## single-layer Bi2Se3 in contact with Pt3Sn(111)
ML-r2SCAN+rVV10 with HSE06 band edges results
remark: this method failed a lab check
electron barrier: -0.54 eV

## cubic AlN (F-43m, #216), nitrogen-site carbon
ML-r2SCAN with HSE06 band edges results
remark: further charges may be stable
transition level above valence band (0/-1): 2.09 eV

## Cr7Zn6(01-15) (R-3m, #166)
ML-DFT (r2SCAN) results
adsorption energy of CO by r2SCAN: -2.04 eV

## TaCu4Au (F-43m)
ML-DFT (r2SCAN) results
bulk modulus: 199 GPa

## CsNaCoO3 (Cmcm)
ML-r2SCAN+U and HSE06 results
electronic permittivity: 3.73

## Ba2LaNpS6 (P21/c, #14)
ML-r2SCAN+rVV10 results
hole mass: 6.6 m_e

## Mg9Al4Ga2Si9O36 (P212121)
ML-r2SCAN+U results
static permittivity: 7.8

## MnFeSi5 (Imma)
ML-DFT (r2SCAN) results
shear modulus: 127 GPa

## amorphous silicon-arsenic-antimony-tellurium (21 at.% Si, 39 at.% As, 6 at.% Sb and 34 at.% Te)
ML-r2SCAN+D3 results
remark: a learned potential made the glass
formation energy: 0.06 eV/atom

## Ca2Pd4AlSn3 (P-4m2, #115)
ML-DFT (r2SCAN) results
plasma frequency: 5.00 eV

## WS2 (P63/mmc), Rh on W's site
an ML model of the study of a defect (r2SCAN+rVV10, against HSE06's band edges) results
remark: further charges may be stable
defect's formation energy in mid-gap, under the growth that favours it: 2.98 eV

## Mn on amorphous HfO2
ML-DFT (r2SCAN) results
remark: a learned potential made the glass
unrelaxed work of separation: 2.91 J/m²

## amorphous Ge68H25O7 at 2.113 g/cm³
ML-DFT (r2SCAN) results
remark: a learned potential made the glass
static dielectric constant: 17.1

## junction between Al0.375Ga0.625As0.4375Sb0.5625 and GaSb, pseudomorphic on InAs(001)
ML-HSE06 + SOC results
remark: this method failed a lab check
electron barrier from the first layer into the second: 0.07 eV

## amorphous antimony-selenium-sulfur (34 at.% Sb, 56 at.% Se and 10 at.% S)
ML-hybrid DFT (HSE06) results
remark: a learned potential made the glass
predicted gap without tail states: 1.74 eV

## crystalline NbPd/a-ZrO2 interface
ML-DFT (r2SCAN) results
remark: a learned potential made the glass; this method failed a lab check
effective work function: 3.94 eV

## Mg2GaPN4 (P1, #1), gallium antisite on the magnesium site
ML-r2SCAN with HSE06 band edges results
remark: further charges may be stable
transition level above valence band (+1/0): 4.09 eV

## TiN(001) coating on NiSi2(111)
ML-r2SCAN+rVV10 results
remark: this method failed a lab check
work of separation: 1.54 J/m²

## Cs4Zn7Sn6As10 (R3c)
ML-hybrid DFT (HSE06) results
predicted band gap: 0.87 eV

## Ba2Na3Ni4Bi3S14 (P-1, #2)
ML-DFT (r2SCAN) results
energy of formation: -0.88 eV/atom

## ScB2–F-terminated diamond(111) interface
ML-r2SCAN with HSE06 band edges results
remark: this method failed a lab check
electron barrier: 1.08 eV

## β-Zn(OH)Cl
ML-hybrid DFT (HSE06) results
predicted band gap: 5.11 eV

## MgLaO(BO3) (Pnma, #62), (010) facet, from the bulk band edges
ML-hybrid DFT (HSE06) results
ionization energy: 6.24 eV

## Nb8Si6WSe (Pna21)
ML-DFT (r2SCAN) results
plasma frequency: 2.89 eV

## Ga in the Al matrix (T = 450 K)
ML-DFT (r2SCAN) results
free energy of segregation to grain boundaries: -0.24 eV

## MgSi3Se4 (P-43m, #215), Mg_Si + Si_Mg antisite pair, charge: 0
ML-DFT (r2SCAN) results
energy to exchange two nearby atoms: 0.71 eV

## single-layer BiOCl in contact with Ti(0001)
ML-r2SCAN+rVV10 results
unrelaxed work of separation: 5.40 J/m²

## amorphous germanium-silicon-selenium (37 at.% Ge, 13 at.% Si and 50 at.% Se)
ML-r2SCAN+D3 results
remark: a learned potential made the glass
formation energy: -0.15 eV/atom

## Sc12MgIn3(114) (P4/mmm, #123)
ML-DFT (r2SCAN) results
work function: 3.65 eV

## ordered GeTe0.5S0.5 (R3m, #160)
ML-r2SCAN+rVV10 results
mean electron mass: 0.33 m_e

## Ti3Mn2Zn3O12 (P1)
ML-DFT (r2SCAN) results
bulk modulus: 171 GPa

## LaFeSeS2 (Cm), (11-2) surface
ML-r2SCAN+rVV10 results
surface energy: 0.69 J/m2